Estimated by a model fitted to DFT

| formula | space group | case | method | remark | result |
|---|---|---|---|---|---|
| α-Al$_2$O$_3$ | R$\bar{3}$c | Be$_{Al}$–Mn$_{Al}$ complex | ML-DFT-HSE06 | - | binding energy (positive if they attract) (Fermi level at the conduction band's bottom) -0.67 eV |
| diamond-cubic Ge | Fd-3m | interstitial Li next to interstitial vanadium (V, which isn't a vacancy) | surrogate DFT-HSE06 | shallow levels aren't counted | transition level above valence band (+1/0) 0.61 eV |
| cubic Sc2O3 | Ia-3 | La on Sc's site next to a vacancy of O | estimated DFT-HSE06 | - | binding energy (positive if they attract) (La_Sc(0) + v_O(0) → La_Sc–v_O(0)) 0.31 eV |
| cubic diamond (C) | - | S$_{C}$–O$_{i}$ complex | surrogate DFT-HSE06 | - | binding energy (positive if they attract) (between neutral defects) 4.39 eV |
| ferroelectric orthorhombic HfO$_2$ | - | W$_{Hf}$–Zr$_{Hf}$ complex | ML-DFT-HSE06 | shallow levels aren't counted | transition level above valence band (+2/+1) 2.99 eV |
| 3C-SiC | F$\bar{4}$3m | chromium hopping between interstitial positions, charge state 0 | ML-DFT-HSE06 | - | migration barrier 3.28 eV |
| O1 Zn1 | - | Na$_{Zn}$–Na$_{Zn}$ complex | ML-DFT-HSE06 | - | binding energy (positive if they attract) (Na_Zn(-1) + Na_Zn(-1) → Na_Zn–Na_Zn(-2)) -0.56 eV |
| Al1 N1 | - | As$_{Al}$–Hf$_{Al}$ complex | ML-DFT-HSE06 | shallow levels aren't counted | transition level above valence band (-2/-3) 5.45 eV |
| Te1 Zn1 | - | migration of the Be$_{Zn}$–V$_{Zn}$ pair, charge state -2 | ML-estimated DFT-r2SCAN | - | migration barrier 1.43 eV |
| ZrO2 | P21/c | Fe migration by the interstitial mechanism, monoclinic, charge +1 | ML-predicted DFT-r2SCAN | - | migration barrier 2.72 eV |
| As1 Ga1 | - | S$_{As}$–Na$_{i}$ complex | ML-predicted DFT-HSE06 | - | binding energy (positive if they attract) (Fermi level at the conduction band's bottom) 0.04 eV |
| alpha-quartz SiO$_2$ | P3$_2$21 | Ca$_{Si}$–Hf$_{Si}$ complex | estimated DFT-HSE06 | shallow levels aren't counted | transition level below conduction band (0/-1) 4.72 eV |
| HfZrO4 | Pc | Sc on Hf's site next to interstitial O, an ordered alloy | ML-predicted DFT-HSE06 | shallow levels aren't counted | transition level above valence band (+2/+1) 0.62 eV |
| Ga1 N1 | - | arsenic atom occupying a nitrogen lattice site adjacent to the vanadium interstitial | surrogate DFT-HSE06 | - | binding energy (positive if they attract) (Fermi level at the valence band's top) 0.06 eV |
| bixbyite Y$_2$O$_3$ | Ia$\bar{3}$ | arsenic hopping between interstitial positions, charge state +1 | surrogate DFT-HSE06 | - | migration barrier 1.07 eV |
| Ga1 In1 O4 Zn1 | P2/m | Ba$_{Zn}$–Re$_{Ga}$ complex, ordered alloy | ML-DFT-HSE06 | - | binding energy (positive if they attract) (Ba_Zn(0) + Re_Ga(+1) → Ba_Zn–Re_Ga(+1)) 0.07 eV |